# Learned estimates of DFT results for known or invented materials

ML-r2SCAN+rVV10 run on BaSrMgSbP (Cmc2₁) finished: bulk modulus = 39 GPa